Pt2Mg5Ca in Immm by ML-r²SCAN (remark: probably metallic, and in good metals electrons carry most of the heat) -> glass limit of κ_lat 0.597 W/(m·K)
YZr4Si2Ru4Au in P4/mmm by ML-r²SCAN -> R at λ = 633 nm 52.1 %
Fe2SiGeO6 in Pbam by ML-HSEsol -> estimated smallest direct band-gap energy E_g,dir 2.66 eV
germanium(II) oxide in Pca2$_{1}$, erbium-on-germanium substitution, under the most favorable growth conditions for the defect by ML-r2SCAN+rVV10 with HSE06 band edges (remark: further charges may be stable) -> formation energy E_f of the defect with charge -1 for a Fermi level at the top of the valence band 4.92 eV
Ti2RuTe4 in C2/m by ML-r²SCAN (remark: probably metallic, and in good metals electrons carry most of the heat) -> glass limit of κ_lat 0.637 W/(m·K)
Rh3Pd5Ni4Mg6Y2 in Pmmn by ML-r²SCAN -> elastic stiffness C44 51.5 GPa
tetragonal BaSrTi2O6 (110) [perovskite (100)]/tetragonal TbPO4 (100) interface by ML-r2SCAN+rVV10 -> interface dipole barrier -0.63 eV
Mn3SrNa4F12 in Pm-3m by ML-r2SCAN+U -> energy separation to the next valence band of the same spin 0.020 eV
Ca2Tb2Ge5Pd9 in R-3m by ML-r²SCAN -> optical absorption per unit volume of a small spherical particle in water between 400 and 700 nm 22.4 μm²/μm³
AuIn3 in R-3m by ML-r²SCAN -> imaginary part of the interband dielectric function at 0.75 eV 59
C9H13FAu6O3 in P-1 by ML-r2SCAN + SOC -> r2SCAN band gap with spin-orbit coupling 1.62 eV
Nb3Se2Ir in Cmmm by ML-r²SCAN -> ω_p,min 1.88 eV